the Ag(110)/monolayer PdSe2 contact was studied in ML-r²SCAN+rVV10 with HSE06 band edges (remark: this method failed a lab check), where its electron injection barrier equals 0.69 eV.
amorphous Mg71Zr19Si10 oxynitride with 50% N was studied in ML-r²SCAN with HSE06's shift (remark: a learned potential made the glass; this method failed a lab check), where its predicted Tauc gap equals 3.41 eV.
Bi2Se3(0001) on top of GaP(100) was studied in ML-r²SCAN+rVV10 with HSE06 band edges, where its barrier height for holes going from Bi2Se3 to GaP equals -0.72 eV.
Zn5TeS4 in I-4m2 was studied in ML-r²SCANh, where its high-frequency dielectric constant equals 5.72.
Within ML-DFT-r2SCAN, HfVS4 in C2/m is found to have an electron-phonon resistivity at 300 K of 120 uOhm cm.
Within ML-r²SCAN+rVV10, Ga(010) on B-ended MgB2(10−14) (aluminium diboride structure) (remark: this method failed a lab check) is found to have a reversible work per unit area to separate the interface into two free surfaces of 1.84 J/m2.
SrGa in No. 59 was studied in ML-DFT-r2SCAN, where its Drude plasma frequency equals 2.23 eV.
amorphous Ta64Sr36 oxide was studied in ML-r²SCAN with HSE06's shift (remark: a learned potential made the glass; this method failed a lab check), where its predicted Tauc gap equals 5.00 eV.
amorphous Te52Au28Pb20 oxide was studied in ML-r²SCAN+rVV10 (remark: a learned potential made the glass), where its elastic modulus (E) equals 37.3 GPa.
Li2CS3(10-2) surface in No. 15 was studied in ML-DFT-r2SCAN, where its ionization potential equals 5.47 eV.
SrLa2P2N6(11-1) surface in No. 2 was studied in ML-r²SCAN+rVV10, where its ionization potential equals 3.62 eV.
Within ML-r²SCAN+rVV10, Y5Ga2Bi2 in Cmce is found to have an incompressibility of 63 GPa.
Within ML-DFT-r2SCAN, SrCa2PN in No. 123 is found to have a hole effective mass of 0.40 m_0.
Within ML-DFT-r2SCAN, a-Al2O3 with a MoTi metal gate, with 2 O/nm² at the interface (remark: a learned potential made the glass) is found to have a W_sep (unrelaxed) of 2.91 J/m2.
Sr2AgIrS6 in No. 1 was studied in ML-DFT-r2SCAN, where its electron effective mass m* equals 1.51 m_0.
Within ML-DFT-r2SCAN, LiGe3Rh2Au3(101) surface in No. 136 is found to have a r²SCAN adsorption energy of F of -0.94 eV.